Estimates from a network trained on simulations for real and hypothetical materials

When Zn on As's site in SnAs64 in R-3m is calculated with an ML model of the study of a defect (r²SCAN, against HSE06's band edges) (remark: further charges may be stable), the defect's formation energy in mid-gap, under the growth that favours it is 0.78 eV. When Sn2AlPd9 in No. 123 is calculated with ML-DFT (r2SCAN), the bulk modulus is 171 GPa. We ran ML-r²SCANh on TiCr2Na3Se6 in No. 162 (remark: without LO-TO splitting) and found that its highest zone-center phonon frequency is 285 cm-1. We ran ML-r²SCAN+rVV10 on a pair of Ba_Se and Se_Ba antisite defects in Ba2Ga6SnSb2Au2Se7 in No. 139 (charge: 0) and found that its energy to exchange two nearby atoms is 3.52 eV. When the (01-11) surface of Ti3TcZn2 in P-3m1 is calculated with ML-DFT (r2SCAN), the work function is 3.76 eV. We ran ML-DFT (r2SCAN) on a (131)-oriented Bi4Au2Sr surface in No. 65 and found that its work function is 3.89 eV. We ran ML-DFT (r2SCAN) on Zn2Y2O5 in R3m (remark: without LO-TO splitting) and found that its highest zone-center phonon frequency is 656 cm-1. When BiZnAsS in No. 4 (temperature: 300) is calculated with ML-DFT (r2SCAN), the mean lattice thermal conductivity with one isotope of each element at 300 K by the Boltzmann equation in r2SCAN is 3.3 W/(m K). When a substitutional N impurity at the O site in GaInO3 in No. 148 is calculated with ML-hybrid DFT (HSE06) (remark: further charges may be stable), the transition level above valence band (0/-1) is 2.24 eV. We ran ML-DFT (r2SCAN) on TiCa2O4 in No. 148 and found that its electronic permittivity by r2SCAN is 3.09. We ran ML-DFT (r2SCAN) on V2W3Ta in P42/mmc and found that its shear modulus is 82 GPa. We ran ML-r²SCAN+rVV10 with HSE06 band edges on single-layer SnO on a Ti3C2Cl2 electrode (remark: this method failed a lab check) and found that its electron barrier is 2.50 eV. When the tetragonal InGaAs2 (100) [zincblende (110)]/orthorhombic Sr2Ta2O7 (010) interface is calculated with ML-r²SCAN+rVV10 with HSE06 band edges, the valence offset (film less substrate) is 3.77 eV. We ran ML-HSE06 + spin-orbit coupling on GaAs0.3125Sb0.6875/In0.75Ga0.25As0.125P0.875, strained to InP (001) (remark: this method failed a lab check) and found that its electron barrier from the first layer into the second is -0.26 eV. We ran ML-DFT (r2SCAN) on the HfSiO4–Ni3Be interface (remark: a learned potential made the glass; this method failed a lab check) and found that its effective work function is 4.53 eV. We ran ML-DFT (r2SCAN) on a (0001)-oriented Ba3LaTa4Si8Ni8 surface in No. 187 and found that its surface energy is 0.66 J/m2. When MgCaGe4Se4O4 in No. 88 is calculated with ML-r²SCAN+U, the mean electron effective mass is 0.82 m_e. When the Al2O3–RuAl interface is calculated with ML-DFT (r2SCAN) (remark: a learned potential made the glass; this method failed a lab check), the effective work function is 4.01 eV. When monolayer GaS on CuZn(110) is calculated with ML-r²SCAN+rVV10 with HSE06 band edges (remark: this method failed a lab check), the electron barrier is 0.87 eV. When migration of the Ni vacancy in α-Ni2SiO4 (ion charge: 2, path: the easiest) is calculated with ML-HSE06 on a learned potential's paths, the migration barrier is 0.95 eV. When amorphous Ni51Y42La7 oxide is calculated with ML-r²SCAN+rVV10 (remark: a learned potential made the glass), the formation energy is -2.83 eV/atom. When the YSbBr bilayer is calculated with ML-r²SCAN+rVV10 (remark: this method failed a lab check), the work of separation is 0.253 J/m². When C13H13BrMo2O3 in No. 2 is calculated with ML-r²SCAN+rVV10, the formation energy is -0.23 eV/atom. We ran ML-r²SCAN+rVV10 on single-layer BiOCl on a NiSi2 (111) electrode and found that its unrelaxed work of separation is 0.25 J/m². When Th2RbSb2P in No. 164 is calculated with ML-r²SCAN+rVV10, the bulk modulus is 47.9 GPa. When a Mo/AlGaN2 (000-1) stack is calculated with ML-r²SCAN with HSE06 band edges (remark: this method failed a lab check), the electron barrier is 1.90 eV. When amorphous Si66Y34 oxynitride with 30% N is calculated with ML-DFT (r2SCAN) (remark: a learned potential made the glass), the static dielectric constant is 10.4. When a (010)-oriented Mo2GdRbO8 surface in No. 60 is calculated with ML-DFT (r2SCAN), the ionization energy is 5.75 eV. We ran ML-DFT (r2SCAN) on AuTl6Al2Y5 in No. 47 and found that its shear modulus is 34.8 GPa. We ran ML-hybrid DFT (HSE06) on a substitutional Cl impurity at the S site in WS2 in No. 160 (remark: further charges may be stable) and found that its transition level above valence band (+1/0) is 1.20 eV. When Cl on O's site in Ca2TiSnSi2O10 in P-1 (in the growth that favours it most) is calculated with ML-r²SCAN with HSE06 band edges (remark: further charges may be stable), the formation energy with Fermi level in mid gap is 1.01 eV. When Zn0.4375Mg0.5625S0.6875Te0.3125/MgS, strained to GaAs (001) is calculated with ML-HSE06 + spin-orbit coupling (remark: this method failed a lab check), the hole barrier from the first layer into the second is 1.91 eV.